Estimates, from a fitted model

For each compound: ML-estimated lowest direct gap [eV]; ML-estimated Debye temperature [K]; ML-estimated high-frequency permittivity; ML-estimated thermal conductivity [W/(cm K)]
NbBr3O8 | 3.39 238 4.21 0.0200
Ag2HfO3 | 2.64 250 5.1 0.0171
Na3TaS4 | 3.13 215 4.16 0.0113
K3YCl6 | 6.88 207 2.48 0.0137
Cs3Er4Tl3Se6S6 | 2.11 167 5.8 0.0071
Ag2BiBr5 | 2.59 121 5.3 0.00255
V2CoTeO8 | 2.14 365 4.99 0.0164
Ba2Bi3Se3I7 | 1.84 126 7.4 0.00305